These calculated values have been blurred a little, so none is exact.

In the approximate r2SCAN+rVV10 with HSE06 band edges description of the MoxW1−xS2 (x = 0.25)/WSTe vdW heterojunction (remark: this method failed a lab check: barrier for holes), the valence band discontinuity ΔEv (positive if higher in WSTe) is about 1.44 eV.
Result for the GeBi2Te4/Sb2Te2Se vdW heterojunction (remark: this method failed a lab check: barrier for holes), approximate r2SCAN+rVV10 with HSE06 band edges level, valence band discontinuity ΔEv (positive if higher in Sb2Te2Se): about 0.52 eV.
Here the valence band discontinuity ΔEv (positive if higher in GeI2) for the MoxW1−xS2 (x = 0.5)/germanium diiodide vdW heterojunction (remark: this method failed a lab check: barrier for holes) is given by approximate r2SCAN+rVV10 with HSE06 band edges as 0.28 eV.
Here the valence band discontinuity ΔEv (positive if higher in BiTeCl) for the GeBi2Te4/bismuth tellurochloride vdW heterojunction (remark: unreliable, as it has next to no gap; this method failed a lab check: barrier for holes) is given by approximate r2SCAN+rVV10 with HSE06 band edges as -1.57 eV.
The valence band discontinuity ΔEv (positive if higher in SnS) for the PtSTe/tin monosulfide vdW heterojunction (remark: this method failed a lab check: barrier for holes), according to approximate r2SCAN+rVV10 with HSE06 band edges, is about -0.2 eV.
Note that the approximate r2SCAN+rVV10 with HSE06 band edges valence band discontinuity ΔEv (positive if higher in BiTeI) for the MoSi2N4/bismuth telluroiodide vdW heterojunction (remark: this method failed a lab check: barrier for holes) is about -0.3 eV.
Going by approximate r2SCAN+rVV10 with HSE06 band edges, the valence band discontinuity ΔEv (positive if higher in Sb2Te3) for the magnesium thioaluminate/antimony telluride vdW heterojunction (remark: this method failed a lab check: barrier for holes) should be about 0.56 eV.
Here the valence band discontinuity ΔEv (positive if higher in HfSeS) for the lanthanum oxychloride/HfSeS vdW heterojunction (remark: this method failed a lab check: barrier for holes) is given by approximate r2SCAN+rVV10 with HSE06 band edges as about 2.1 eV.
What does approximate r2SCAN+rVV10 with HSE06 band edges give for the valence band discontinuity ΔEv (positive if higher in MoS2) of the hafnium nitride chloride/molybdenum disulfide vdW heterojunction (remark: this method failed a lab check: barrier for holes)? 1.82 eV.
Estimated valence band discontinuity ΔEv (positive if higher in WTe2) for the MoSeTe/tungsten ditelluride vdW heterojunction (remark: this method failed a lab check: barrier for holes) (approximate r2SCAN+rVV10 with HSE06 band edges): 0.46 eV.
Within the approximate r2SCAN+rVV10 with HSE06 band edges approximation, the valence band discontinuity ΔEv (positive if higher in GaS) for the hafnium nitride bromide/gallium(II) sulfide vdW heterojunction (remark: this method failed a lab check: barrier for holes) takes the value -0.15 eV.
If you need the valence band discontinuity ΔEv (positive if higher in Sb2Te2Se) for the SnSb2Te4/Sb2Te2Se vdW heterojunction (remark: this method failed a lab check: barrier for holes), approximate r2SCAN+rVV10 with HSE06 band edges gives -0.3 eV.
For the carbon monofluoride/magnesium bromide vdW heterojunction (remark: this method failed a lab check: barrier for holes), the valence band discontinuity ΔEv (positive if higher in MgBr2) expected from approximate r2SCAN+rVV10 with HSE06 band edges is about 1.1 eV.
